We used a machine-learned model to estimate what the named method would give for every value below; these are not calculations or measurements. Some random noise has been added.

Going by ML-HSE06, the overall cluster binding energy (all species neutral, positive when more stable than the fully separated parts) for the dopant-decorated vacancy GaTe3V in Si should be about 9.7 eV.
Going by ML-HSE06, the vacancy-dopant cluster binding energy (amount by which the neutral cluster lies below all its isolated neutral parts) for the In2C2V complex in diamond-cubic Ge (Fd-3m) should be 1.94 eV.
The ML-HSE06 number for the pairing energy (energy released on pairing) for neutral defects of the Mn$_{\mathrm{Si}}$–Ba$_{\mathrm{Si}}$ pair in Si-I is 1.94 eV.
With exchange and correlation described by ML-HSE06, the binding energy (energy cost of separating the pair) for neutral pair from neutral constituents for a Ba–Co defect pair (Ba<sub>Ge</sub>–Co<sub>i</sub>) in zinc-blende Si<sub>0.5</sub>Ge<sub>0.5</sub> (long-range-ordered alloy) is 2.1 eV.
Checked the ML-HSE06 Eb (neutral pair from neutral constituents, positive means attraction) for substitutional scandium on the germanium site neighboring substitutional vanadium on the germanium site in zinc-blende Si0.5Ge0.5 (#216, ordered alloy structure) and got 1.7 eV.
With ML-HSE06, the binding energy Eb (positive = bound) for neutral defects for Li at an interstitial site complexed with B incorporated on the Si sublattice (Li(i)–B(Si)) in zinc blende Si0.5Ge0.5 (F-43m, compositionally ordered alloy) is 1.8 eV.
For the complex formed by tungsten at an interstitial site and an yttrium substitutional on silicon in zinc blende Si$_{0.5}$Ge$_{0.5}$ (an ordered alloy), the binding energy for neutral pair from neutral constituents (isolated defects minus complex) expected from ML-HSE06 is about 2.02 eV.
Property: binding energy (positive if they attract) (between neutral defects); system: Al on Ge's site next to Co on Ge's site in diamond-cubic Ge (Fd-3m); ML-HSE06 value: about -0.02 eV.
This section concerns a Pd–Na defect pair (Pdᵢ–Na_Ge) in diamond-cubic germanium (Fd3̄m), whose binding energy E_b (neutral defects, energy cost of separating the pair) in ML-HSE06 is 2.1 eV.
With ML-HSE06, the total vacancy-dopant binding energy for the vacancy-centred AsZn2V cluster in silicon (remark: all defects neutral) is about 5.74 eV.
The ML-HSE06 prediction for the interstitial binding energy (relative to the existing neutral cluster and a distant neutral interstitial, positive if bound) of the defect in diamond-cubic germanium (Fd-3m, cubic) made by adding the Ti interstitial to a single As2V defect is 3.17 eV.
This section concerns Si-site Pt neighboring Si-site Hf in zinc blende Si₀.₅Ge₀.₅ (alloy with ordered site occupancy), whose binding energy of the complex for neutral defects (isolated defects minus complex) in ML-HSE06 is about 0.77 eV.
For the Ni-Pt pair (Ni_{i}–Pt_{i}) in zincblende SiGe (an ordered alloy), the complex binding energy for neutral defects (energy cost of separating the pair) at the ML-HSE06 level of theory is 0.53 eV.
The entry for a vacancy whose nearest neighbours include two Te and two S in diamond cubic elemental silicon (Fd-3m, cubic) records the ML-HSE06 total binding energy (energy released on assembling the neutral cluster from isolated neutral defects) as 11.2 eV.
Estimated Eb (isolated defects minus complex) for neutral defects for a defect pair of a substitutional antimony atom and zirconium at an interstitial site in α-Ge (ML-HSE06): about 0.7 eV.
Checked the ML-HSE06 complex binding energy for neutral defects (> 0 is attractive) for interstitial C complexed with a substitutional Si dopant in diamond-cubic Ge (Fd-3m) and got 0.69 eV.
We report the ML-HSE06 E_bind (energy cost of separating the pair) for neutral pair from neutral constituents for the Na–Zr complex (Na_{i}–Zr_{i}) in diamond cubic Si (Fd-3m) as 1.1 eV.
The ML-HSE06 number for the binding energy (positive if they attract) (between neutral defects) of the $\mathrm{Fe_{i}}$–$\mathrm{W_{Si}}$ complex in Si-I is about 1.8 eV.
